Machine-learning estimates, not calculations

* zinc-blende BN, nearest-neighbor C<sub>N</sub>–Si<sub>B</sub> pair: surrogate hybrid DFT (HSE06) pairing energy (positive if bound) for C<sub>N</sub><sup>×</sup> + Si<sub>B</sub><sup>•</sup> → (C<sub>N</sub>-Si<sub>B</sub>)<sup>•</sup> 0.27 eV
* m-ZrO<sub>2</sub>, nearest-neighbor Mg<sub>Zr</sub>–Na<sub>Zr</sub> pair: ML-estimated hybrid DFT (HSE06) pairing energy (positive if bound) for neutral pair from neutral constituents 1.71 eV